Approximate values: calculated results with some random noise added.

In this work, the energy of transfer from bulk Si0.25Ge0.75 to bulk germanium for N in place of Ge or Si at the interface of Ge on Si0.25Ge0.75(001) (1.59×10¹⁴ per cm²) (remark: another sort of site lies lower; the alloy is an ordered stand-in) at the approximate HSE06 level is about 0.1 eV.
Question: For P migration by the interstitial mechanism in InGaZnO4 (P2/m, ordered crystalline, charge +5) (remark: In r2SCAN a form with the displaced host atom further from the guest, or the host further rearranged, lies up to 0.3 eV below the lowest compact form), what is the migration barrier along [0 1 0] in approximate r²SCAN? Answer: 1.96 eV.
The predicted hole barrier from Al0.375Ga0.625As into In0.125Ga0.875As for Al0.375Ga0.625As/In0.125Ga0.875As on GaAs(110), using approximate HSE06 with spin–orbit coupling, is about -0.33 eV.
As for the crystalline Zr3ScC4–a-HfO2 interface, interfacial oxygen 7 nm⁻² (remark: a learned potential made the glass), the unrelaxed work of separation with approximate r²SCAN comes out at about 2.8 J/m².
The approximate r²SCAN data give the migration barrier along [1 0 0] for diffusion of interstitial chromium in rutile GeO2 (q=+3, unpaired electrons: 3) as 2.08 eV.
Evaluating the double acceptor level (-/2-) above E_v for a defect pair of a substitutional magnesium impurity and a substitutional beryllium impurity in C (Fd-3m, cubic) with approximate HSE06 gives 3.1 eV.
